Estimates, from a fitted model

# ML-estimated lattice thermal conductivity [W m⁻¹ K⁻¹]; ML-estimated volume modulus [GPa]; ML-estimated shear modulus [gigapascals]; ML-estimated thermal conductivity [W/(m K)]; ML-estimated volume per atom [Å³]
OsCu3, 5.3 195 67 34.2 12.45
Eu0.098Ca0.882Fe4Sn12.08 (space group Im-3), 1.4 79 39 5.4 21.2
Al3AsTe3, 3.9 38.8 21 2.23 28.7
EuPdSi, 3.3 78 32 9.6 21.8
Fe3I0.74S0.26, 2.5 70 29 3.13 16.30
Sc4GeTe2.97Se0.03, 5.7 64 40 14.0 24.3
ZrCe3, 3.1 28.8 16 8.4 30.6
Sr0.25Ca0.75O2Cr0.24, 1.9 82 35 2.42 14.43
Ga3TaZr4, 6.2 121 61 10.1 19.44
cubic CoSi0.78Ge0.22 (space group No. 198), 7.1 200 100 5.1 11.29
EuFe2N2, 9 93 68 6.4 12.93
SnBi4Se7, 0.8 44.2 21 0.73 28.2
MgSb6Ru, 1.7 66 37 2.06 25.3
CeAs2Zn2, 3.3 70 38 2.50 21.8
Ba6CeCd3P7, 1.2 45.4 26 1.02 28.9
B7H2S5.96Se0.04 (space group P21), 11 25.2 22 11.1 15.03